Estimates, from a fitted model

# ML-estimated compression modulus [GPa]; ML-estimated melting point [K]; ML-estimated volume per atom [Å^3]; ML-estimated highest phonon frequency [cm⁻¹]; ML-estimated shear modulus [GPa]
AgAuYb4 is 39.8 971 29 132 16.1
Co0.3Cu0.7 is 147 1230 11.6 281 55
TmFeSi0.4Ge1.6O7 is 146 1538 11.7 964 64
Al0.4Fe0.6O2H is 154 1247 8.4 1907 82
AgTe2O6 (Fd-3m, no. 227) is 110 1131 13.2 818 51
PtAgO2 (P21/c, no. 14) is 152 1400 13.2 628 33.2
Ta0.93W0.07B is 311 3359 11.2 688 221
La3Sc2Si10 is 87 1686 19.2 428 47.7
Co1.1Pt0.9 is 230 1662 13.1 238 92
BaSm2Al2O7 is 157 2022 12.2 730 99
Sc7Ni3 is 76 1196 19.6 253 20.0
Ba5Zr3F22 is 51 1152 14.9 565 25.2
Na2ZnCl4 is 22.1 707 24 303 10.0
CdSb2C2 is 40.1 922 21 983 23.1
Li0.15Na0.85H is 21.8 738 13.3 748 18.7
Tl1.1Cd0.9Mn2O7 is 154 1345 11.7 698 54
Au0.9Cu0.1 is 174 1264 16.5 156 31.3
CsZnF3 is 43.3 991 17.1 415 23.0
Ni(ClO3)2 is 28.1 584 13.4 1211 17.3
H8B2Ni is 19.3 416 8.6 2835 10.8
LiFe2BrO3 is 53 1188 14.7 774 25.5
Cr2SO7 is 72 1101 11.8 1228 43.9
Pd2W3Rh is 280 2103 14.9 248 121
SrIr4As2P4 is 164 1693 17.2 469 78
Ni4Sb0.96Sn11.04 is 89 939 21 204 39.2
Li4NbN3 is 73 1452 10.6 829 52
Mg3Ga2Si6O18 is 151 1827 11.6 1115 70
PrV5O14 is 68 1190 13.6 1023 26.4
Yb3Si2 is 62 1594 24 293 34.2
Ba3P2CdO9 is 90 1751 14.4 1053 42.9
MnNdNbO6 is 148 1920 12.5 795 65
CsEuCo4As4 is 46.5 1386 19.7 302 33.0